At the ML-r²SCAN level, Ca2Ag2Au4Al (I4/mmm, no. 139) shows a real permittivity ε′ at 633 nm of -15.
According to ML-r²SCAN, Nb3ScC4 (Pm-3m, no. 221) has a real permittivity ε′ at 633 nm of 5.
At the ML-r²SCAN level, HfTiFeRh (F-43m, no. 216) shows a real permittivity ε′ at 633 nm of 1.
At the ML-r²SCAN level, Zr4HfRu3 (Pmmm, no. 47) shows a real permittivity ε′ at 633 nm of 2.
At the ML-r²SCAN level, Sc4ZrTa3 (P4/mmm, no. 123) shows a real permittivity ε′ at 633 nm of -4.
At the ML-r²SCAN level, Zn2AuBi2 (Immm, no. 71) shows a real permittivity ε′ at 633 nm of -19.
At the ML-r²SCAN level, Ta6Ga2SbIr6 (I4/mmm, no. 139) shows a real permittivity ε′ at 633 nm of 14.
At the ML-r²SCAN level, Sr3MgGe2 (P4/mmm, no. 123) shows a real permittivity ε′ at 633 nm of 1.
According to ML-r²SCAN, NbPt3Zn2 (P4/mmm, no. 123) has a real permittivity ε′ at 633 nm of -6.
At the ML-r²SCAN level, BaSrGa4Ge4 (P-3m1, no. 164) shows a real permittivity ε′ at 633 nm of 15.
According to ML-r²SCAN, Sr2Rh4ZnAs3 (P1, no. 1) has a real permittivity ε′ at 633 nm of -1.
According to ML-r²SCAN, Pt6ScAl (P4/mmm) has a real permittivity ε′ at 633 nm of 13.